Machine-learning estimates, not calculations

estimated r²SCAN+rVV10 gives Pm-3m PdCu3(111) on F-43m YNiSb(100) (remark: this method failed a lab check: work of separation) a work of separation of 2.39 J m-2. estimated r²SCAN+rVV10 predicts that a film of MoB (001) (I41/amd) on Ca4Bi2O (001) (I4/mmm) (remark: this method failed a lab check: work of separation) has a work of separation of 1.24 J m-2. estimated r²SCAN+rVV10 predicts that a film of Rh (100) (Fm-3m) on CaWO4 (001) (I41/a) (remark: this method failed a lab check: work of separation) has a work of separation of 1.08 J m-2. estimated r²SCAN+rVV10 gives P63/mmc C(0001) on P6422 TaSi2(10-10) a work of separation of 0.9 J m-2. estimated r²SCAN+rVV10 gives a film of FeAl6 (001) (Cmcm) on Te3SeO8 (001) (P-1) (remark: this method failed a lab check: work of separation) a work of separation of 1.18 J m-2. estimated r²SCAN+rVV10 gives Pt(111) on OsB2(110) (ruthenium diboride structure) (remark: this method has passed no lab check, and failed one on pairs that react) a work of separation of 4.14 J m-2. estimated r²SCAN+rVV10 predicts that LiAlO2 (100) covered by Au (111) (remark: this method failed a lab check: a work of adhesion's change between two substrates) has a work of separation of 0.52 J m-2. estimated r²SCAN+rVV10 predicts that a film of HfH2 (101) (I4/mmm) on NdCd (100) (Pm-3m) has a work of separation of 2 J m-2.